Properties predicted by machine learning for possibly hypothetical materials.

ML-DFT-r2SCAN predicts that HfGe2O6 (No. 60) has a bulk modulus of 238 GPa.